Estimates for ideal, clean interfaces

HfB2 (0001) on a Nb3B4 (001) substrate was studied in ML-predicted r2SCAN+rVV10, where its separation work equals 5.1 J/m^2.
Within ML-predicted r2SCAN+rVV10, P63/mmc Re(0001) on Fm-3m Rh(100) is found to have a separation work of 5.4 J/m^2.
LiZn (110) on a GaS (0001) substrate was studied in ML-predicted r2SCAN+rVV10 (remark: this method failed a lab check: work of separation), where its separation work equals 0.5 J/m^2.
Within ML-predicted r2SCAN+rVV10, LaTaO4 (001) on a cubic GaN (110) substrate is found to have a separation work of 1.4 J/m^2.
Within ML-predicted r2SCAN+rVV10, Ta2N (10-10) on a cubic CdSe (110) substrate (remark: this method failed a lab check: work of separation) is found to have a separation work of 1.7 J/m^2.
Within ML-predicted r2SCAN+rVV10, Nb2Se3 (10-1) on a Mo3Ge (110) substrate is found to have a separation work of 2.3 J/m^2.
Fd-3m LiGa(100) on C2/m Ga4GeO8(20-1) was studied in ML-predicted r2SCAN+rVV10 (remark: this method failed a lab check: work of separation), where its separation work equals 0.9 J/m^2.
Within ML-predicted r2SCAN+rVV10, Pt (111) on a Lu (10-11) substrate is found to have a separation work of 5.6 J/m^2.
Within ML-predicted r2SCAN+rVV10, Pd3Sn (110) on a MoSe2 (0001) substrate (remark: this method failed a lab check: work of separation) is found to have a separation work of 1.3 J/m^2.
Within ML-predicted r2SCAN+rVV10, I4/mmm ZrH2(112) on Fm-3m MgO(100) (remark: this method failed a lab check: work of separation) is found to have a separation work of 0.9 J/m^2.
P-3m1 Ge2As2Te5(0001) on P42/ncm AuBr(001) was studied in ML-predicted r2SCAN+rVV10, where its separation work equals 0.2 J/m^2.
Ta (110) on a ZnV2O6 (001) substrate was studied in ML-predicted r2SCAN+rVV10 (remark: this method failed a lab check: work of separation), where its separation work equals 2.9 J/m^2.
Within ML-predicted r2SCAN+rVV10, Pt2Si3 (10-10) on an YP (100) substrate is found to have a separation work of 1.4 J/m^2.
Ta2GaC (0001) on a V3Si (111) substrate was studied in ML-predicted r2SCAN+rVV10, where its separation work equals 4.6 J/m^2.
Within ML-predicted r2SCAN+rVV10, ZrGeO4 (112) on a NaBr (100) substrate is found to have a separation work of 0.5 J/m^2.
Within ML-predicted r2SCAN+rVV10, Ba (110) on BaO (001) (remark: this method failed a lab check: a work of adhesion's change between two substrates) is found to have an ideal work of separation (W_sep) of 0.6 J/m^2.